Surrogate-model predictions

palladium diantimonide (100) (Pa-3)/silicon(110) (Fd-3m) by estimated r²SCAN+rVV10 (remark: this method failed a lab check: work of separation) => W_sep 1.85 J m-2